These calculated values have been blurred a little, so none is exact

We ran approximate hybrid DFT (HSE06) on the H-Sb pair (Hᵢ–Sb_Ge) in rutile GeO₂ (remark: at or just beyond a band edge in HSE06) and found that its transition level ε(0/2+) measured from the VBM is 3.46 eV.

When the Cu-N pair (Cuᵢ–N_O) in monoclinic HfO₂ [P2₁/c] is calculated with approximate hybrid DFT (HSE06) (remark: the host may rearrange around N_O–Cu_i(-2)), the transition level ε(2-/0) measured from the VBM is 5.25 eV.

We ran approximate hybrid DFT (HSE06) on the H-Pt pair (Hᵢ–Pt_Si) in Si (remark: at or just beyond a band edge in HSE06) and found that its transition level ε(2-/-) measured from the VBM is 1.8 eV.

When the Mg-Al pair (Mg_Hf–Al_Zr) in HfZrO₄ [Pc] (ordered alloy structure) is calculated with approximate hybrid DFT (HSE06) (remark: the host may rearrange around Al_Zr–Mg_Hf(0); the host may rearrange around Al_Zr–Mg_Hf(-1); Al_Zr–Mg_Hf can rearrange into a lower defect), the acceptor ionization energy (-/0) is 1.39 eV.